Estimates, from a fitted model

For each compound: ML-estimated modulus of compression [GPa]; ML-estimated volume per atom [Å³]; ML-estimated formation enthalpy per atom [eV/atom]; ML-estimated Debye temperature [K]; ML-estimated modulus of elasticity [GPa]
cubic Sr-Zn compound Sr5Zn8 (I-43m) 36 26 -0.22 228 45.7
K4Tm3F13 44 16.3 -3.88 297 56
Na(BaSb3)4 31 34 -0.63 181 44.9
NbNS 150 14.4 -1.06 454 201
Ti-V compound Ti0.63V0.37 120 16.1 -0.02 280 81
Ga-V-Pt compound GaVPt 160 15.3 -0.56 296 161
ruthenium gallium oxide Ru3GaO6 240 10.4 -1.30 483 211
trigonal potassium bismuth bromide K3Bi2Br9 (P-3m1) 13 36 -1.29 132 17.2
lithium thulium antimonide Li9Tm2Sb5 41 20 -0.81 294 69
Al2.01SiO4.43F1.32H0.68 140 9.4 -3.24 793 235
Sr4OF6 73 16.4 -4.00 368 95
Sr3ScFe6P7 80 17.1 -0.91 392 135
CsCr3Se5 51 23 -0.88 232 70
nickel pernitride (NiN2) 210 8.3 0.24 632 315
holmium boride HoB 100 16.8 -0.56 355 146
copper carbide Cu2C2 100 11.7 0.48 404 132
zinc chromium arsenide ZnCr3As 120 14.0 -0.16 388 164
ytterbium yttrium oxide YbYO4 160 12.5 -3.30 435 181
Mn4Sb2O9 150 11.8 -1.91 461 149
iron cobalt oxide Fe0.99Co0.01O 150 10.1 -1.42 444 135
Gd2W2O7 160 12.7 -2.87 408 198
Sn(OH)2 14 12.9 -1.10 239 27.7
Co2(SnN2)3 180 12.0 0.00 457 223
K3Co2Br7 15 30 -1.37 146 17.9